Machine-learning estimates for possibly hypothetical materials:

ML-r2SCAN predicts that ZrTeO4 [P21/c] has a r2SCAN high-frequency relative permittivity of 4.73.
ML-HSE06 predicts that BaZrSi2O7 [C2] has an electronic part of the relative permittivity (εel) of 3.12.
ML-r2SCAN predicts that La2C2O7 [Cmc21] has an electronic part of the relative permittivity (εel) of 3.38.
ML-HSE06 predicts that orthorhombic Ho3WO7 (holmium tungsten oxide) [C2221] has an electronic part of the relative permittivity (εel) of 4.32.
ML-PBE0 predicts that tetragonal Li2PbHfF8 (lithium lead hafnium fluoride) [I-4] has an electronic part of the relative permittivity (εel) of 2.40.
ML-r2SCAN predicts that Sr7TiRu2O13 [P3] has a r2SCAN high-frequency relative permittivity of 4.98.
ML-r2SCAN+U and HSE06 gives monoclinic Mg2AsO5 [C2/c] an electronic part of the relative permittivity (εel) of 2.90.
ML-HSE06 gives Sr3ZrSn2O9 [P-1] an electronic part of the relative permittivity (εel) of 3.79.
ML-r2SCAN predicts that CdBe4Se5 [Cmc21] has a r2SCAN high-frequency relative permittivity of 5.77.
ML-HSE06 predicts that trigonal Ga2HfRu2WO12 [P3] has an electronic part of the relative permittivity (εel) of 6.38.
ML-r2SCAN and r2SCAN+rVV10 predicts that orthorhombic gallium(III) sulfide (Ga2S3) [Imm2] has an electronic part of the relative permittivity (εel) of 5.46.
ML-r2SCAN predicts that NaHgPS4 [I-4] has a r2SCAN high-frequency relative permittivity of 5.01.